Output of a DFT surrogate (not first-principles results):

With ML-r2SCAN meta-GGA, we obtain for LiSrC₃O₃Cl₃ in C2/c a rigidity modulus of 10.3 GPa. With ML-r²SCAN+D4, we obtain for YTcCoSi₂ in I4̄m2 a rigidity modulus of 82 GPa. Calculations on BiSc3O6 in Ia-3 with ML-r²SCAN+rVV10 yield a rigidity modulus of 69 GPa. Calculations on Ag₂La₁₈Te₂₁ in P3̄ with ML-r²SCAN+rVV10 yield a rigidity modulus of 22.7 GPa. Calculations on La₃V₃Ge₁₄Mo₃ in I4/mmm with ML-r2SCAN meta-GGA yield a rigidity modulus of 84 GPa. Calculations on Sb2GeO5 in P21/c with ML-r2SCAN meta-GGA yield a rigidity modulus of 18.0 GPa. Calculations on Mg₁₅Al₂N₂ in P3m1 with ML-DFT (PBEsol) yield a rigidity modulus of 26.3 GPa. Calculations on CoTiTa₂O₈ in P2₁ with ML-r²SCAN+U yield a rigidity modulus of 89 GPa. Calculations on CsNa₂VS₄ in I4̄2m with ML-r2SCAN meta-GGA yield a rigidity modulus of 9.1 GPa. With ML-r²SCAN+rVV10, we obtain for Ge2BiSbTe4Se4 in C2 a rigidity modulus of 12.2 GPa. With ML-r²SCAN+U, we obtain for Mg₁₄RhVO₁₆ in P4/mmm a rigidity modulus of 124 GPa. With ML-r²SCAN+rVV10, we obtain for RbNaWS₄ in P2₁/m a rigidity modulus of 8.8 GPa.